Crystal & Symmetry & Functional & Bulk modulus [GPa] \\
\hline
Sc5 Tl3 Y10 & Fm$\bar{3}$ & ML-r2SCAN meta-GGA & 50 \\
ordered Mg$_{0.5}$Zn$_{0.5}$HBrO & P1 & ML-r²SCAN+rVV10 & 21 \\
ordered Ga$_{1.25}$Al$_{0.75}$S$_{3}$ & R3m & ML-r²SCAN+rVV10 & 64 \\
RbTa25Te6Se4 & P4 & ML-r²SCAN+rVV10 & 63 \\
C2 Sc3 Sn2 Ti1 & P3m1 & ML-r2SCAN meta-GGA & 111 \\
Au5 Ba2 Fe2 & P6$_{3}$/m & ML-r2SCAN meta-GGA & 63 \\
Ca1 Mo1 O2 Ti1 & P$\bar{1}$ & ML-r2SCAN meta-GGA & 144 \\
As1 Fe1 Te1 & Pbca & ML-r2SCAN meta-GGA & 112 \\
Sr2Ca8Zn3InIr4Rh2 & R3 & ML-r2SCAN meta-GGA & 56 \\
C16H14N2O & P-1 & ML-r²SCAN+rVV10 & 13 \\
Al2 La4 S1 & C2/m & ML-r2SCAN meta-GGA & 47 \\
As1 Mo1 O4 & Pna2$_{1}$ & ML-r²SCAN+rVV10 & 77 \\
Ag47 S24 Tl1 & Pnma & ML-r²SCAN+rVV10 & 53 \\
KH$_{31}$C$_{16}$N$_{3}$Cl$_{3}$O$_{14}$ & P$\bar{4}$2m & ML-r²SCAN+rVV10 & 19 \\
As2 Ba1 Ca1 Zn1 & Cmc2$_{1}$ & ML-r²SCAN+rVV10 & 48 \\
Y2ScO3(OH)Se & R-3m & ML-r²SCAN+rVV10 & 113 \\
Ag3Bi3InSe8 & P63/mcm & ML-r²SCAN+rVV10 & 61 \\
Li4 Sn2 Te5 & R$\bar{3}$m & ML-r²SCAN+rVV10 & 30 \\
AgVF6 & P-1 & ML-r2SCAN meta-GGA & 17 \\
Dy4O5Se & P41212 & ML-r2SCAN meta-GGA & 122 \\
HfZnIn2Te4As6 & C2 & ML-r2SCAN meta-GGA & 23 \\
Mg3RhCo2Sn3 & Imm2 & ML-r2SCAN meta-GGA & 84 \\
Be2 Cd1 Mg2 Te5 & C2 & ML-r²SCAN+rVV10 & 47 \\
C1 In2 La6 & Fm$\bar{3}$m & ML-r2SCAN meta-GGA & 42 \\